# Surrogate-model predictions for possibly hypothetical materials

Q: What does ML-r²SCAN give for InAgGe$_{2}$As$_{4}$ (Pnma, orthorhombic)?
A: The mean atomic volume is 25 Å^3/atom.

Task: estimate the ML-r²SCAN result for Al$_{5}$Ag$_{5}$Sr$_{2}$ (Amm2, orthorhombic).
Answer: B/G 1.8